{"formula": "monoclinic Mg4Ni2Ga3 intermetallic", "sg": "C2/m, monoclinic", "case": "(001)-oriented surface", "xc": "ML-DFT-r2SCAN", "E_vac − E_F [eV]": 3.67}
{"formula": "monoclinic Sr2YSi2Ru2O12", "sg": "P21/c, monoclinic", "case": "at 300 K", "xc": "ML-DFT-r2SCAN", "lattice thermal conductivity κ_l in the absence of isotopic disorder [W m-1 K-1]": 2.43}
{"formula": "rhombohedral Ag2CdSiO4", "sg": "R3m, rhombohedral", "xc": "ML-DFT-r2SCAN", "high-frequency dielectric constant": 4.49}
{"formula": "interface between La3W and zirconia", "xc": "ML-DFT-r2SCAN", "remark": "a learned potential made the glass", "unrelaxed W_sep [J m-2]": 3.56}
{"formula": "rhombohedral Ac2SnAt2", "sg": "R-3m, rhombohedral", "case": "(01-18)-oriented surface, from the bulk band edges", "xc": "ML-DFT-r2SCAN", "ionisation energy [eV]": 4.02}
{"formula": "Be13Al4Sb2Cr2O28", "sg": "C2/m", "xc": "ML-r2SCAN+U and HSE06", "static k value": 10.6}
{"formula": "P-4m2 InGaSb2(001) [zincblende (100)] on P4/nmm Bi2OS2(001)", "xc": "ML-r2SCAN+rVV10 with HSE06 band edges", "barrier height for holes going from the film to the substrate [eV]": 1.55}
{"formula": "junction between β-Ga0.75Al1.25O3 and β-Ga1.75In0.25O3, strained to β-AlIn0.25Ga0.75O3 (−201)", "xc": "an ML model of a dielectric-dependent hybrid with spin–orbit coupling", "remark": "this method failed a lab check", "barrier height for electrons going from the first layer to the second layer [eV]": -1.10}
{"formula": "monoclinic radium tantalum nitride (Ra2TaN3)", "sg": "C2/c, monoclinic", "case": "(110)-oriented surface, from the bulk band edges", "xc": "ML-DFT-HSE06", "ionisation energy [eV]": 2.77}
{"formula": "CuAu(101) on PbF2(110) (fluorite structure)", "xc": "ML-r2SCAN+rVV10", "remark": "this method failed a lab check", "work of separation (WoS) [J m-2]": 0.52}
{"formula": "Heusler Ni2TiIn", "xc": "ML-DFT-r2SCAN", "orientation-averaged linear expansion coefficient α(300 K) [×10⁻⁶ K⁻¹]": 12.8}
{"formula": "monolayer zirconium diselenide in contact with niobium carbide (100)", "xc": "ML-r2SCAN+rVV10", "unrelaxed work of adhesion [J m-2]": 0.95}
{"formula": "Zr3Ta2N6", "sg": "R-3m", "case": "Ta and Zr on each other's sites, charge: 0", "xc": "ML-DFT-r2SCAN", "formation energy of a close antisite pair [eV]": -0.34}
{"formula": "monoclinic francium cesium sodium chloride (Fr2CsNa2Cl5)", "sg": "C2, monoclinic", "xc": "ML-r2SCAN+rVV10", "rigidity modulus [GPa]": 7.2}
{"formula": "DyBO3", "sg": "P-1", "case": "(013) surface, from the bulk band edges", "xc": "ML-DFT-HSE06", "remark": "4f levels left out", "ionisation energy [eV]": 7.69}
{"formula": "monoclinic RbKVSeS2", "sg": "C2/m, monoclinic", "xc": "ML-DFT-HSE06", "predicted VBM–CBM gap [eV]": 2.03}
{"formula": "monolayer germanium selenide in contact with Ti3C2Cl2", "xc": "ML-r2SCAN+rVV10", "unrelaxed work of adhesion [J m-2]": 0.27}
{"formula": "MgZn4S5", "sg": "R3m", "case": "Al on Mg's site", "xc": "ML-DFT-HSE06", "remark": "further charges may be stable", "charge-state transition level (+/0) referenced to the VBM [eV]": 3.44}
{"formula": "monoclinic tantalum niobium silicide (TaNb2Si2)", "sg": "C2, monoclinic", "xc": "ML-DFT-r2SCAN", "B_0 [GPa]": 209}
{"formula": "tetragonal silver mercury aluminum telluride (AgHg2AlTe4)", "sg": "I-42m, tetragonal", "case": "point defect Be_Al", "xc": "ML-r2SCAN+rVV10 with HSE06 band edges", "remark": "further charges may be stable", "acceptor ionization energy (0/-) [eV]": 0.02}
{"formula": "monolayer h-BN in contact with titanium carbide (100)", "xc": "ML-r2SCAN+rVV10 with HSE06 band edges", "remark": "this method failed a lab check", "n-SBH [eV]": 3.08}
{"formula": "rhombohedral barium yttrium oxide (Ba3Y4O9)", "sg": "R-3, rhombohedral", "xc": "ML-r2SCAN+rVV10", "formation energy from the elements [eV atom⁻¹]": -3.54}
{"formula": "Rb2WO2F4", "sg": "C2/m", "case": "(001) surface, from the bulk band edges", "xc": "ML-DFT-r2SCAN", "ionisation energy [eV]": 7.11}
{"formula": "monoclinic TbNbO4 (terbium niobate)", "sg": "Cm, monoclinic", "xc": "ML-DFT-r2SCAN", "remark": "4f levels left out", "predicted VBM–CBM gap [eV]": 3.89}
{"formula": "monolayer palladium disulfide in contact with niobium carbide (100)", "xc": "ML-r2SCAN+rVV10 with HSE06 band edges", "remark": "this method failed a lab check", "n-SBH [eV]": 0.56}
{"formula": "monoclinic calcium magnesium tin germanide (Ca15Mg3Sn2Ge7)", "sg": "C2/m, monoclinic", "xc": "ML-DFT-r2SCAN", "hole effective mass [m₀]": 0.99}
{"formula": "Sc24Zn11Cu9Pt10Rh6", "sg": "P21/m", "xc": "ML-DFT-r2SCAN", "formation energy from the elements [eV atom⁻¹]": -0.79}
{"formula": "c-BN(001)–NbZn3 interface", "xc": "ML-r2SCAN with HSE06 band edges", "remark": "this method failed a lab check", "n-SBH [eV]": 3.28}
{"formula": "CuTe on β-Ga2O3(001)", "xc": "ML-DFT-r2SCAN", "energy per unit interface area [J m-2]": 1.44}
{"formula": "Mg0.7Al0.3O0.84N0.21/monolayer tungsten disulfide gate stack", "xc": "ML-r2SCAN with hybrid band edges", "remark": "a learned potential made the glass; this method failed a lab check", "ΔE_c (insulator relative to the semiconductor) [eV]": 2.23}
{"formula": "BaZn2Si2O7", "sg": "Pmn21", "case": "interstitial O", "xc": "ML-r2SCAN with HSE06 band edges", "remark": "further charges may be stable", "acceptor ionization energy (0/-) [eV]": 2.77}
{"formula": "junction between In0.0625Al0.5Ga0.4375N and aluminum nitride, strained to Mg0.1875Zn0.8125O (10−10)", "xc": "ML-HSE06 with spin–orbit coupling", "remark": "this method failed a lab check", "barrier height for electrons going from the first layer to the second layer [eV]": 0.86}